# Predictions of a model fitted to DFT for known or invented materials

Tc$_{9}$Ga$_{8}$Ge$_{10}$ (Cm)
functional: ML-r²SCAN
predicted band gap: 0.00 eV